Calculated results with some random noise added

* HfZrO4 (Pc), vacancy of Zr next to interstitial H, an ordered alloy: approximate hybrid DFT (HSE06) (remark: v_Zr can rearrange into a lower defect) binding energy (positive if they attract) (v_Zr(-2) + H_i(+1) → v_Zr–H_i(-1)) 1.74 eV
* monoclinic HfO2, V_O–Nb_Hf pair: approximate hybrid DFT (HSE06) binding energy (positive if they attract) (Nb_Hf(0) + v_O(+1) → Nb_Hf–v_O(+1)) 0.3 eV
* beta-CSi, H_i–H_i pair: approximate hybrid DFT (HSE06) binding energy (positive if they attract) (between neutral defects) 2.4 eV